Ni (111) deposited on BaO (110) was studied in ML-r²SCAN+rVV10 with HSE06 band edges, where its n-type SBH equals 0.81 eV.

CoAl (110) deposited on CaTiO3 (100) was studied in ML-r²SCAN+rVV10 with HSE06 band edges, where its n-type SBH equals 0.15 eV.

Within ML-r²SCAN+rVV10 with HSE06 band edges, Sc (0001) deposited on BAs (110) is found to have an n-type SBH of 1.39 eV.

Os (0001) deposited on SrF2 (111) was studied in ML-r²SCAN+rVV10 with HSE06 band edges, where its n-type SBH equals 3.80 eV.

Y (0001) deposited on zinc blende-structured BN (110) was studied in ML-r²SCAN+rVV10 with HSE06 band edges, where its n-type SBH equals 2.94 eV.

Within ML-r²SCAN+rVV10 with HSE06 band edges, Au (111) deposited on ScN (001) is found to have an n-type SBH of 0.18 eV.

Within ML-r²SCAN+rVV10 with HSE06 band edges, Rh (001) deposited on ZnGa2O4 (001) is found to have an n-type SBH of 1.39 eV.

Within ML-r²SCAN+rVV10 with HSE06 band edges, Os (0001) deposited on Sr-ended SrHfO3 (101) is found to have an n-type SBH of 2.83 eV.